Estimates, from a fitted model

Columns: ML-estimated mean atomic volume [Å^3]; ML-estimated Hill shear modulus [GPa]; ML-estimated linear thermal expansion coefficient [×10⁻⁶ K⁻¹]; ML-estimated formation enthalpy [eV/atom]
Sm₁.₈₃Ta₁₅O₃₁.₃Se₀.₇ is 12.6 78 7.0 -2.92
HoKO₂ is 15.9 56 13.2 -3.10
monoclinic LiO₅SeV (#14) is 12.7 23.6 19.3 -1.86
Er₂O₁₄SSe₄ is 14.4 21.6 18.7 -1.84
F₄V₅ is 11.9 49.4 12.8 -1.91
Nd₀.₁Ce₁.₉Fe₁₇N₃ is 12.5 69 10.6 -0.21
Ba₂Br₂O₂Zn is 23 21.7 20.0 -2.54
hexagonal B₅Ga₃Pd₉ (#189) is 12.3 56 12.2 -0.37
GdAl1.8Sn0.2 (Fd-3m) is 21 54 13.1 -0.59
Ca3BaO is 34 14.7 21.2 -1.27
Si₀.₉₇Ge₀.₀₃O₂ is 12.9 43.8 12.0 -3.11
Ca₂O₂₁Se₂Ta₆ is 13.8 54 6.0 -2.71
Dy₆O₁₂SeZn₄ is 14.4 57 8.3 -3.10
Ba₆FeH₇I₂NO is 22 16.3 17.6 -1.14
Te12H8F2OS is 21 9.2 24.3 -0.28
KLi2InO3 is 12.8 38.9 18.6 -1.93
Gd₆H₄NI₀.₁Br₁.₉Cl is 19.7 30.2 16.7 -1.32
MnO₉Pt₂Sr₃ is 12.3 55 10.3 -2.02
orthorhombic F₄K₂Sr (#64) is 18.6 18.1 26.8 -3.50
LiPr2NbO6 is 12.6 58 13.0 -3.31
HO₂PdSb₅ is 20 20.1 15.2 -0.57
F₂O₂Si₄Tl is 17.7 22.9 14.4 -1.71
Al₃BiIn₂ is 25 20.8 15.0 0.02
H₃S₃Sc is 17.1 13.3 16.9 -0.88
Ba₂Br₆Ge₂O₅Pd is 24 12.6 17.7 -1.82
Ni₂SnY is 16.9 35.9 14.4 -0.56
F₆SbSe₂ is 18.6 9.0 26.7 -1.78
Cu₁.₇Ag₀.₃O is 13.5 9.6 0.4 -0.55
KCoH3O3F (P21/c) is 10.8 21.1 21.4 -1.50
Ag₃Mg₂O₁₂Si₃ is 11.5 54 7.6 -2.13
Ga₂SiYb is 18.8 41.6 15.7 -0.48
MnCr2F12 is 12.9 14.7 22.7 -2.49